Rough figures, taken from calculations and perturbed at random

- cubic Y2O3 (Ia-3), vacancy of O next to interstitial H: approximate DFT-HSE06 (remark: the atom fills the vacancy) binding energy (positive if they attract) (between neutral defects) 2.82 eV
- ZrSiO4 (I41/amd), N on O's site next to a vacancy of O: approximate DFT-HSE06 binding energy (positive if they attract) (N_O(-1) + v_O(-2) → N_O–v_O(-3)) -0.74 eV
- diamond-cubic Ge (Fd-3m), Si on Ge's site next to interstitial Li: approximate DFT-HSE06 binding energy (positive if they attract) (Si_Ge(0) + Li_i(+1) → Si_Ge–Li_i(+1)) -0.06 eV
- anatase titania (I4_1/amd), In–vacancy pair moving on the Ti sublattice, 5- charge state: approximate DFT-HSE06 (remark: The guest and the vacancy have formal charges of one sign, so they may repel, and be kept together only by the definition) migration barrier (along [0 1 0]) 2.13 eV
- BN (F-43m), Mg on B's site next to S on N's site: approximate DFT-HSE06 binding energy (positive if they attract) (Fermi level at mid-gap) 0.28 eV
- rutile germanium oxide (P4_2/mnm), interstitial H neighboring a vacancy on the O sublattice: approximate DFT-HSE06 binding energy (positive if they attract) (Fermi level at the valence band's top) -0.64 eV
- monoclinic hafnium dioxide (P2_1/c), interstitial Cu neighboring N replacing O: approximate DFT-HSE06 binding energy (positive if they attract) (N_O(+2) + Cu_i(+2) → N_O–Cu_i(+4)) -0.14 eV
- zincblende gallium antimonide, Zn replacing Ga neighboring Zn replacing Ga: approximate DFT-HSE06 binding energy (positive if they attract) (Fermi level at the valence band's top) -0.19 eV